Compound, Method, Remark, Threshold shift [V]
amorphous SiO₂–HfO₂ dielectric stack incorporating a layer of Na–Tc–O with cation fractions of 75% Na and 25% Tc, ML-r2SCAN, a learned potential made the glass; this method failed a lab check; the HfO2 is largely crystalline, -1.32
amorphous SiO₂–HfO₂ dielectric stack incorporating a layer of Ta–Mo–O with cation fractions of 75% Ta and 25% Mo, ML-r2SCAN, a learned potential made the glass; this method failed a lab check; the HfO2 is largely crystalline, -0.29
amorphous SiO₂–HfO₂ dielectric stack incorporating a layer of Sr–Th–O with cation fractions of 50% Sr and 50% Th, ML-r2SCAN, a learned potential made the glass; this method failed a lab check; the HfO2 is largely crystalline, -0.80
amorphous SiO₂–HfO₂ dielectric stack incorporating a layer of Mo–Gd–O with cation fractions of 75% Mo and 25% Gd, ML-r2SCAN, a learned potential made the glass; this method failed a lab check; the HfO2 is largely crystalline, -0.27
amorphous SiO₂–HfO₂ dielectric stack incorporating a layer of La–V–O with cation fractions of 75% La and 25% V, ML-r2SCAN, a learned potential made the glass; this method failed a lab check; the HfO2 is largely crystalline, -0.50
amorphous SiO₂–HfO₂ dielectric stack incorporating a layer of Mg–Tm–O with cation fractions of 50% Mg and 50% Tm, ML-r2SCAN, a learned potential made the glass; this method failed a lab check; the HfO2 is largely crystalline, -0.29
amorphous SiO2/HfO2 with an oxide layer of 50% Te and 50% V, ML-r2SCAN, a learned potential made the glass; this method failed a lab check; the HfO2 is largely crystalline, -0.66
amorphous SiO₂–HfO₂ dielectric stack incorporating a layer of Sm–Eu–O with cation fractions of 75% Sm and 25% Eu, ML-r2SCAN, a learned potential made the glass; this method failed a lab check; the HfO2 is largely crystalline, -0.48
amorphous SiO₂–HfO₂ dielectric stack incorporating a layer of Ba–Lu–O with cation fractions of 75% Ba and 25% Lu, ML-r2SCAN, a learned potential made the glass; this method failed a lab check; the HfO2 is largely crystalline, -1.13
amorphous SiO2/HfO2 with an oxide layer of 75% Tc and 25% Zr, ML-r2SCAN, a learned potential made the glass; this method failed a lab check; the HfO2 is largely crystalline, -0.18
"amorphous SiO2/HfO2 with an oxide layer of Ac, at 10.9×10¹⁴ cations/cm²", ML-r2SCAN, a learned potential made the glass; this method failed a lab check; the HfO2 is largely crystalline, -0.60
amorphous SiO₂–HfO₂ dielectric stack incorporating a layer of Ba–Tl–O with cation fractions of 50% Ba and 50% Tl, ML-r2SCAN, a learned potential made the glass; this method failed a lab check; the HfO2 is largely crystalline, -1.28
amorphous SiO₂–HfO₂ dielectric stack incorporating a layer of Ta–Pr–O with cation fractions of 75% Ta and 25% Pr, ML-r2SCAN, a learned potential made the glass; this method failed a lab check; the HfO2 is largely crystalline, -0.24
amorphous SiO2/HfO2 with an oxide layer of 75% Rb and 25% Eu, ML-r2SCAN, a learned potential made the glass; this method failed a lab check; the HfO2 is largely crystalline, -1.81
amorphous SiO₂–HfO₂ dielectric stack incorporating a layer of Eu–Y–O with cation fractions of 50% Eu and 50% Y, ML-r2SCAN, a learned potential made the glass; this method failed a lab check; the HfO2 is largely crystalline, -0.42
amorphous SiO₂–HfO₂ dielectric stack incorporating a layer of In–Sr–O with cation fractions of 75% In and 25% Sr, ML-r2SCAN, a learned potential made the glass; this method failed a lab check; the HfO2 is largely crystalline, -0.51
amorphous SiO₂/HfO₂ with a dipole layer of Ho oxide (10.9×10¹⁴ cations/cm²), ML-r2SCAN, a learned potential made the glass; this method failed a lab check; the HfO2 is largely crystalline, -0.34
"amorphous SiO2/HfO2 with an oxide layer of 50% La and 50% Na, at 10.9×10¹⁴ cations/cm²", ML-r2SCAN, a learned potential made the glass; this method failed a lab check; the HfO2 is largely crystalline, -1.20
amorphous SiO₂–HfO₂ dielectric stack incorporating a layer of Ra–Mo–O with cation fractions of 75% Ra and 25% Mo, ML-r2SCAN, a learned potential made the glass; this method failed a lab check; the HfO2 is largely crystalline, -1.03
amorphous SiO₂/HfO₂ with a dipole layer of V oxide (3.6×10¹⁴ cations/cm²), ML-r2SCAN, a learned potential made the glass; this method failed a lab check; the HfO2 is largely crystalline, -0.23
amorphous SiO₂–HfO₂ dielectric stack incorporating a layer of Sr–Ga–O with cation fractions of 75% Sr and 25% Ga, ML-r2SCAN, a learned potential made the glass; this method failed a lab check; the HfO2 is largely crystalline, -0.89
amorphous SiO₂–HfO₂ dielectric stack incorporating a layer of Ga–Tc–O with cation fractions of 75% Ga and 25% Tc, ML-r2SCAN, a learned potential made the glass; this method failed a lab check; the HfO2 is largely crystalline, 0.02
amorphous SiO₂–HfO₂ dielectric stack incorporating a layer of Gd–Th–O with cation fractions of 50% Gd and 50% Th, ML-r2SCAN, a learned potential made the glass; this method failed a lab check; the HfO2 is largely crystalline, -0.40
amorphous SiO₂/HfO₂ stack with a layer of terbium oxide, ML-r2SCAN, a learned potential made the glass; this method failed a lab check; the HfO2 is largely crystalline, -0.41